{"compound": "cubic NaBaIrH6", "space_group": "F-43m", "method": "ML-r2SCAN", "remark": "without LO-TO splitting", "highest optical phonon frequency at Γ [1/cm]": 2027}
{"compound": "tetragonal Ba2CoO3Cl", "space_group": "P4_2", "method": "ML-r²SCAN+U", "remark": "without LO-TO splitting", "highest optical phonon frequency at Γ [1/cm]": 605}